Surrogate-model predictions

Q: What does surrogate r²SCAN+rVV10 give for R-3m Bi4Te3(10-14) on P-31m Li2ZrF6(10-10)?
A: The work of separation is 0.23 J/m².

Task: estimate the surrogate r²SCAN+rVV10 result for the interface between Cu (111) and LaInO3 (001) (orthorhombic perovskite structure) (remark: this method failed a lab check: a work of adhesion's change between two substrates).
Answer: work of separation 1.34 J/m²

Task: estimate the surrogate r²SCAN+rVV10 result for Pt (110)/SrHfO3 (010) (remark: this method failed a lab check: work of separation).
Answer: work of separation 2.06 J/m²

Q: What does surrogate r²SCAN+rVV10 give for Pnma BaCu2Se2(001) on R-3m RbHoO2(10-14)?
A: The work of separation is 0.94 J/m².

Task: estimate the surrogate r²SCAN+rVV10 result for MnPt (101)/NbAu2 (10-10).
Answer: work of separation 3.92 J/m²

Task: estimate the surrogate r²SCAN+rVV10 result for NbGa3 (101)/Hf2Si (211).
Answer: work of separation 3.38 J/m²

Q: What does surrogate r²SCAN+rVV10 give for CoGa (110)/Re (10-11)?
A: The work of separation is 4.62 J/m².

Q: What does surrogate r²SCAN+rVV10 give for NbTe4 (111)/Sn (110)?
A: The work of separation is 0.73 J/m².